1. Zr₅Te₆ [P3̄m1], neutral zirconium monovacancy (V_Zr), Zr-rich chemical potentials: ML-r²SCAN+rVV10 defect formation enthalpy ΔHf 0.99 eV
2. Mn₈La₇CaO₂₄ [Pm], neutral lanthanum monovacancy (V_La), La-rich chemical potentials: ML-r²SCAN+U defect formation enthalpy ΔHf 8.32 eV
3. Mo₄W₃Nb₂ [P3̄m1], neutral tungsten monovacancy (V_W), W-rich chemical potentials: ML-r2SCAN meta-GGA defect formation enthalpy ΔHf 3.50 eV
4. WFeLaO₆ [P3̄1c], neutral oxygen monovacancy (V_O), O-rich chemical potentials: ML-r²SCAN+U defect formation enthalpy ΔHf 4.36 eV
5. MnFe6In6 [R-3m], neutral Fe vacancy, Fe-rich: ML-r2SCAN meta-GGA defect formation enthalpy ΔHf 0.54 eV
6. AuBiSrFrF₁₀ [P1̄], neutral francium monovacancy (V_Fr), Fr-rich chemical potentials: ML-r2SCAN meta-GGA defect formation enthalpy ΔHf 6.40 eV
7. SnCa₂O₄ [P2₁/c], neutral tin monovacancy (V_Sn), Sn-rich chemical potentials: ML-r2SCAN meta-GGA defect formation enthalpy ΔHf 9.05 eV
8. Cu2MnGeTe4 [I-42m], neutral Ge vacancy, Ge-rich: ML-r²SCAN+rVV10 defect formation enthalpy ΔHf 1.68 eV
9. Sb₂C₃O₉ [I2₁3], neutral oxygen monovacancy (V_O), O-rich chemical potentials: ML-r2SCAN meta-GGA defect formation enthalpy ΔHf 3.56 eV
10. Pt₂Mg₃Ge₃ [Cmcm], neutral magnesium monovacancy (V_Mg), Mg-rich chemical potentials: ML-r2SCAN meta-GGA defect formation enthalpy ΔHf 1.53 eV
11. SnCaO₃ [Pnma], neutral tin monovacancy (V_Sn), Sn-rich chemical potentials: ML-r2SCAN meta-GGA defect formation enthalpy ΔHf 11.08 eV
12. OsPrBa₂O₆ [C2/m], neutral osmium monovacancy (V_Os), Os-rich chemical potentials: ML-r2SCAN meta-GGA defect formation enthalpy ΔHf 6.88 eV